W2CrS4Se2 (No. 187) by ML-r2SCAN+rVV10 => effective mass of electrons in the (001) plane 0.7 m_e
CaNiRuO6 (No. 5), calculated at 300 K by ML-r2SCAN+U => heat-capacity-weighted mean anharmonic linewidth relative to frequency (%) 2.1
GaAsSe (No. 198) by ML-r2SCAN shifted to the HSE06 gap => lowest photon energy with direct absorption coefficient α_dir ≥ 1 μm⁻¹ 1.7 eV
Al2SeO6 (No. 136), (110) surface plane by ML-r2SCAN => mean in-plane tensile surface stress 1.2 N/m
Co2CrSi (No. 139) by ML-r2SCAN => ħω_p (intraband, unscreened) 2.7 eV
HfTaTi14 (Cmmm) by ML-r2SCAN => intensity reflection coefficient at 633 nm 55 %
Hf2CoGe2 (C2/m) by ML-r2SCAN => resistivity–mean free path product along the worst axis 42 ×10⁻¹⁶ Ω m²
ScRuRhFe (No. 216) by ML-r2SCAN => small-sphere absorption in water over the 400–700 nm range 12 μm²/μm³